Estimated by a model fitted to DFT

m-HfO2, Si on Hf's site next to interstitial Co
functional: ML-estimated HSE06
energy lowering upon pairing, Si_Hf(0) + Co_i(0) → Si_Hf–Co_i(0): 1.24 eV